Estimates, from a fitted model

# ML-estimated T_m [kelvin]; ML-estimated heat conductivity [W/(m K)]
Bi2 Rh3 Se1 Te1 1194 5.6
Ca1 K2 Mg1 O8 P2 1477 2.29
NbPd2 1915 48.7
Ho1 Pt4 2258 21.3
AsBr3O 334 0.89
Mg3Sb4Ga2 947 3.08
NaCl-type dysprosium monoselenide 2466 20.5
gadolinium oxyorthosilicate 2216 2.73
Ba2 Sn1 1337 0.70
I6 Li2 Pd1 592 1.27
Ce1 Cl10 Cs3 Se1 807 0.419
BaIn2SiS6 1328 0.77
Al3 Cr1 Hf2 1913 5.4
tellurium dibromide 495 0.97
Bi2 Br19 Ce2 Cs1 K6 800 0.371
Ca3 Cl3 N1 1313 2.91